# Output of a DFT surrogate for known or invented materials

Calculations on Sc2Si2O7(010) (C2/m) deposited on AlSb(110) (F-43m) with ML-r2SCAN+rVV10 (remark: this method failed a lab check) yield a work of separation (WoS) of 0.88 J m-2.
Calculations on CuAl(001) (C2/m) deposited on CoCr2O4(110) (Fd-3m) with ML-r2SCAN+rVV10 (remark: this method failed a lab check) yield a work of separation (WoS) of 2.19 J m-2.
With ML-r2SCAN+rVV10, we obtain for PbTe(100) (Fm-3m) deposited on KI(100) (Fm-3m), coincidence cell 2 (remark: this method failed a lab check) a work of separation (WoS) of 0.31 J m-2.
With ML-r2SCAN+rVV10, we obtain for NaLuS2(0001) (R-3m) deposited on BaZnO2(10-10) (P3121) (remark: this method failed a lab check) a work of separation (WoS) of 1.10 J m-2.
With ML-r2SCAN+rVV10, we obtain for NbO(100) (Pm-3m) deposited on KI(110) (Fm-3m) (remark: this method failed a lab check) a work of separation (WoS) of 0.54 J m-2.
With ML-r2SCAN+rVV10, we obtain for Pnma Ca3AsN(100) on F-43m LiZnN(100) (remark: this method failed a lab check) a work of separation (WoS) of 1.77 J m-2.
With ML-r2SCAN+rVV10, we obtain for CdSe(11-20) (P63mc) deposited on BaHCl(001) (P4/nmm) (remark: this method failed a lab check) a work of separation (WoS) of 0.30 J m-2.
Calculations on MgPdF6(0001) (R-3) deposited on MgI2(0001) (P-3m1) with ML-r2SCAN+rVV10 (remark: this method failed a lab check) yield a work of separation (WoS) of 0.21 J m-2.
With ML-r2SCAN+rVV10, we obtain for Al(100) (Fm-3m) deposited on HfS2(0001) (P-3m1) (remark: this method failed a lab check) a work of separation (WoS) of 0.41 J m-2.
Calculations on P63/mmc Sr(0001) on P63/mmc Pr(0001) with ML-r2SCAN+rVV10 (remark: this method failed a lab check) yield a work of separation (WoS) of 1.23 J m-2.
With ML-r2SCAN+rVV10, we obtain for I4/mmm MoSi2(001) on P-3m1 SrZn2As2(0001) (remark: this method failed a lab check) a work of separation (WoS) of 1.39 J m-2.
With ML-r2SCAN+rVV10, we obtain for CaF2(110) (Fm-3m) deposited on RbTmS2(10-11) (R-3m) (remark: this method failed a lab check) a work of separation (WoS) of 0.48 J m-2.
With ML-r2SCAN+rVV10, we obtain for CaCd2As2(10-11) (P-3m1) deposited on Cu3AsS4(110) (Pmn21) (remark: this method failed a lab check) a work of separation (WoS) of 0.59 J m-2.
With ML-r2SCAN+rVV10, we obtain for Bi2SiO5(100) (Cmc21) deposited on CaCd2Sb2(0001) (P-3m1) (remark: this method failed a lab check) a work of separation (WoS) of 0.78 J m-2.
Calculations on BaCO3(001) (Pnma) deposited on Ba4As2O(001) (I4/mmm) with ML-r2SCAN+rVV10 (remark: this method failed a lab check) yield a work of separation (WoS) of 0.68 J m-2.
With ML-r2SCAN+rVV10, we obtain for NbIr3(110) (Pm-3m) deposited on CdZnTe2(100) (P-4m2) [zincblende (110)] (remark: this method failed a lab check) a work of separation (WoS) of 2.46 J m-2.
With ML-r2SCAN+rVV10, we obtain for TiAl(101) (P4/mmm) deposited on SrN2O6(110) (Pa-3) (remark: this method failed a lab check) a work of separation (WoS) of 4.48 J m-2.
Calculations on Si3Ge(110) (P-4m2) [diamond structure (100)] deposited on BaTe(100) (Fm-3m) with ML-r2SCAN+rVV10 (remark: this method failed a lab check) yield a work of separation (WoS) of 0.65 J m-2.
With ML-r2SCAN+rVV10, we obtain for P6/mmm TaB2(0001) on P6/mmm NbB2(10-11) (remark: this method failed a lab check) a work of separation (WoS) of 4.82 J m-2.
With ML-r2SCAN+rVV10, we obtain for Pm-3m SrMnO3(100) on I4/mmm CaO2(001) (remark: this method failed a lab check) a work of separation (WoS) of 1.07 J m-2.
With ML-r2SCAN+rVV10, we obtain for Rh(111) (Fm-3m) deposited on GaF3(01-12) (R-3c) (remark: this method failed a lab check) a work of separation (WoS) of 0.56 J m-2.
Calculations on I4/mmm BaO2(001) on Pnma BaI2(100) with ML-r2SCAN+rVV10 (remark: this method failed a lab check) yield a work of separation (WoS) of 0.23 J m-2.
With ML-r2SCAN+rVV10, we obtain for LaYO3(100) (Pnma) deposited on SiSe2(010) (Ibam) (remark: this method failed a lab check) a work of separation (WoS) of 0.34 J m-2.
Calculations on La(0001) (P63/mmc) deposited on SrGd2O4(100) (Pnma) with ML-r2SCAN+rVV10 (remark: this method failed a lab check) yield a work of separation (WoS) of 1.08 J m-2.
With ML-r2SCAN+rVV10, we obtain for I4/mmm Dy2O2Te(101) on P-3m1 Cs2PtC2(10-10) (remark: this method failed a lab check) a work of separation (WoS) of 0.65 J m-2.
Calculations on Cu(100) (Fm-3m) deposited on Nb5N6(10-10) (P63/mcm) with ML-r2SCAN+rVV10 (remark: this method failed a lab check) yield a work of separation (WoS) of 2.98 J m-2.
Calculations on C2/m BaBiO3(10-1) on P63/mmc Ti2InN(0001) with ML-r2SCAN+rVV10 (remark: this method failed a lab check) yield a work of separation (WoS) of 5.09 J m-2.
With ML-r2SCAN+rVV10, we obtain for Pm-3m Na3OCl(110) on I41/amd ZrSiO4(110) (remark: this method failed a lab check) a work of separation (WoS) of 0.50 J m-2.
With ML-r2SCAN+rVV10, we obtain for Fm-3m CaS(100) on P6/mmm NbB2(11-20) (remark: this method failed a lab check) a work of separation (WoS) of 1.30 J m-2.
With ML-r2SCAN+rVV10, we obtain for ScPt(110) (Pm-3m) deposited on Sr2Ta2O7(010) (Cmcm) (remark: this method failed a lab check) a work of separation (WoS) of 1.38 J m-2.
With ML-r2SCAN+rVV10, we obtain for Ni3Se2(10-11) (R32) deposited on LaRu2(111) (Fd-3m) (remark: this method failed a lab check) a work of separation (WoS) of 2.27 J m-2.
With ML-r2SCAN+rVV10, we obtain for AuSn4(010) (Ccce) deposited on NiMnSb(110) (F-43m), coincidence cell 4 (remark: this method failed a lab check) a work of separation (WoS) of 1.55 J m-2.